Estimated by a model fitted to DFT

At the ML-r2SCAN+rVV10 level, the I4/mcm Ni2B(101)/P6_3/mmc Nd(0001) interface shows a work of separation of 3.61 J/m².
At the ML-r2SCAN+rVV10 level, R-3c Zr3O(10-11) on P4/nmm BiOCl(001) (remark: this method failed a lab check: work of separation) shows a work of separation of 1.02 J/m².
At the ML-r2SCAN+rVV10 level, the P6_3/mcm Hf5Ge3(0001)/P-3m1 Ti2O(0001) interface shows a work of separation of 3.93 J/m².
At the ML-r2SCAN+rVV10 level, Y(0001) on MgTiO3(10−14) (ilmenite structure) (remark: this method failed a lab check: a work of adhesion's change between two substrates) shows a work of separation of 1.93 J/m².
According to ML-r2SCAN+rVV10, Im-3m W(100) on I4/mcm W2B(211) has a work of separation of 5.88 J/m².
According to ML-r2SCAN+rVV10, the Cmcm SrSn(010)/Pnma Co2Si(101) interface has a work of separation of 1.83 J/m².
At the ML-r2SCAN+rVV10 level, SiO2(001) (α-cristobalite structure) with a Ru(0001) overlayer (remark: this method failed a lab check: a work of adhesion's change between two substrates) shows a work of separation of 2.11 J/m².
At the ML-r2SCAN+rVV10 level, Fm-3m Co2MnSn(110) on I41/amd Mo2N(001) shows a work of separation of 3.45 J/m².